Estimates for ideal, clean interfaces

[ML-r2SCAN+rVV10] magnesium(0001)/tantalum carbide (110) interface (remark: this method has passed no lab check, and failed one on pairs that react): work of interfacial separation per unit area = 3.01 J m⁻²
[ML-r2SCAN+rVV10] P6/mmm BaAg5(10-10) on P-31m Ta2N(11-2-1): interface separation energy = 2.26 J m⁻²
[ML-r2SCAN+rVV10] Pm-3m NdCd(110) on P42/mnm NiF2(110) (remark: this method failed a lab check: work of separation): interface separation energy = 1.4 J m⁻²
[ML-r2SCAN+rVV10] Pmn2₁ Cu₂MgSiSe₄(010)/P3̄m1 CaCd₂P₂(101̄1) stack: interface separation energy = 0.58 J m⁻²
[ML-r2SCAN+rVV10] R3m NiS(02-21) on P63/mmc Ti2GaC(0001): interface separation energy = 4.42 J m⁻²
[ML-r2SCAN+rVV10] Cmcm tantalum monoboride (111)/I4/mcm barium ditelluride (101) stack (remark: this method failed a lab check: work of separation): interface separation energy = 1.84 J m⁻²
[ML-r2SCAN+rVV10] Pm3̄m ZrRu(111)/P6₃/mmc niobium diselenide (0001) stack: interface separation energy = 2.53 J m⁻²
[ML-r2SCAN+rVV10] Fd3̄m lutetium titanate (110)/Pm3̄m thallium bromide (110) stack: interface separation energy = 0.47 J m⁻²